SnTi2CaO6 in P21/m, at T = 300 K by ML-r²SCAN -> kL (no isotope scattering) 2.91 W m-1 K-1
AlCuGeS4 in I-4, at T = 300 K by ML-r²SCAN -> kL (no isotope scattering) 9.7 W m-1 K-1
Nb2MgO6 in P321, at T = 300 K by ML-r2SCAN+U -> kL (no isotope scattering) 5.1 W m-1 K-1
MoCeO4Br in Pc, at T = 300 K by ML-r2SCAN+U -> kL (no isotope scattering) 1.40 W m-1 K-1
Y5Tm3O12 in R-3, temperature: 300 by ML-r²SCAN -> mean κ_lat at room temperature with no phonon–isotope scattering (r2SCAN phonon BTE) 11.8 W m-1 K-1
TlCdSbTe in R3m, at T = 300 K by ML-r2SCAN+rVV10 -> kL (no isotope scattering) 1.37 W m-1 K-1
Be3SiTeAsPS in Cmm2, at T = 300 K by ML-r²SCAN -> kL (no isotope scattering) 52 W m-1 K-1
Bi2PdF8 in P21/c, at T = 300 K by ML-r²SCAN -> kL (no isotope scattering) 1.23 W m-1 K-1
AlMgLiSe3 in P2221, at T = 300 K by ML-r²SCAN -> kL (no isotope scattering) 8.3 W m-1 K-1
SnMgBa6B9P3O27 in R3 by ML-r²SCAN -> mean κ_lat at room temperature with no phonon–isotope scattering (r2SCAN phonon BTE) 1.06 W m-1 K-1
NiSe6F2 in C2/m, at T = 300 K by ML-r2SCAN+rVV10 -> kL (no isotope scattering) 1.34 W m-1 K-1
Mg5OS4 in I4/mmm by ML-r2SCAN+rVV10 -> mean κ_lat at room temperature with no phonon–isotope scattering (r2SCAN phonon BTE) 8.2 W m-1 K-1
Fe2InNb2F13 in P-1, at T = 300 K by ML-r2SCAN+U -> kL (no isotope scattering) 0.74 W m-1 K-1
LiGeYO4 in I-4, temperature: 300 by ML-r²SCAN -> mean κ_lat at room temperature with no phonon–isotope scattering (r2SCAN phonon BTE) 6.9 W m-1 K-1
GaCa2SbO6 in R-3, at T = 300 K by ML-r²SCAN -> kL (no isotope scattering) 3.9 W m-1 K-1
ZnGeBi2Te4O14 in P21 by ML-r²SCAN -> mean κ_lat at room temperature with no phonon–isotope scattering (r2SCAN phonon BTE) 1.12 W m-1 K-1